Estimates, from a fitted model

Columns: ML-estimated fundamental gap [electronvolts]; ML-estimated highest phonon frequency [cm⁻¹]
Ge0.05Sc0.95AgZrS4 1.62 377
Cs2SnI5.63Cl0.37 1.29 196
NaNd1.98Pr0.02IrO6 0.49 679
Ba2As0.8Sb1.2S5 1.87 398
CsSb1.88As0.12S4 2.00 389
Cd0.18Hg0.82Te 0.13 153
Lu0.95Bi0.05IO4 3.81 794
Co4F6O9Pt2Si 1.84 879